Surrogate-model predictions

According to ML-predicted HSE06, Ti occupying one Hf site paired with interstitial Li at nearest-neighbour distance in ferroelectric orthorhombic HfO2 has an energy released by the reaction Ti_Hf(-1) + Li_i(+1) → Ti_Hf–Li_i(0) of 0.66 eV. According to ML-estimated HSE06, a germanium interstitial beside phosphorus in place of one germanium atom in germanium has a binding energy when E_F lies at the conduction band's bottom of 0.8 eV. According to ML-estimated HSE06, an interstitial K atom as a nearest neighbour of the C-on-S substitution in bulk 2H-MoS2 (remark: shallow levels aren't counted) has a location of ε(0/-1) above the valence band edge of 0.84 eV. According to ML-estimated HSE06, the 0 state of the Ta interstitial in θ-Al2O3 has a kinetic barrier to long-range diffusion of 0.79 eV. According to ML-estimated HSE06, S on Si's site next to interstitial vanadium (V, which isn't a vacancy) in diamond cubic Si (Fd-3m) has a complex binding energy (neutral defects, > 0 is attractive) of 1.65 eV. According to estimated HSE06, Ge at a site normally held by Si with one Ge atom in place of a host C atom as its nearest neighbour in 4H-SiC has a binding energy (positive if they attract) (Fermi level at the valence band's top) of -0.01 eV. At the ML-estimated HSE06 level, C on Ga's site next to Y on Ga's site in wurtzite GaN (P63mc) shows a binding energy of the complex formed via C_Ga(+2) + Y_Ga(0) → C_Ga–Y_Ga(+2) of 0.79 eV. According to ML-HSE06, a single Zn atom replacing Y as a nearest neighbour of substitutional I on the O site in bixbyite Y2O3 has a charge-conserving binding energy for I_O(+3) + Zn_Y(+1) → I_O–Zn_Y(+4) of 1.68 eV. According to surrogate HSE06, a nearest-neighbor pair of a potassium interstitial and a Si_Ga substitution in β-Ga2O3 has a pair binding energy at total charge +2 of -0.36 eV. At the surrogate r2SCAN level, As_int(-1) in WSe2 (bulk 2H) shows a hopping barrier for long-range diffusion of 1.1 eV. At the surrogate HSE06 level, a nearest-neighbor pair of a Ga_Hf substitution and arsenic substituting for zirconium in HfZrO4 (Pc) (an ordered alloy) (remark: shallow levels aren't counted) shows a ε(+2/+1) − E_V of 0.54 eV. According to ML-estimated HSE06, interstitial palladium diffusion in In2O3 (Ia-3) (bixbyite, charge +4) has a migration barrier of 1.62 eV. At the ML-HSE06 level, S on the O sublattice and Fe at a site normally held by Ge side by side in alpha-quartz GeO2 (P3121) (remark: shallow levels aren't counted) shows a 0/-1 level relative to the VBM of 3.33 eV. At the ML-estimated HSE06 level, Ga on Ca's site next to Zn on Ca's site in CaF2 (Fm-3m) (remark: shallow levels aren't counted) shows a +1/-1 level relative to the VBM of 7.05 eV. According to surrogate HSE06, Sc substituting for Zr and the In-on-Zr substitution side by side in monoclinic ZrO2 has a binding energy at E_F = the conduction band's bottom of -0.14 eV. At the ML-predicted HSE06 level, a complex of Y at a Si site and an extra, interstitial K atom in α-quartz SiO2 (P3221) (remark: shallow levels aren't counted) shows a (+2/+1) level measured from the valence band maximum of 0.36 eV.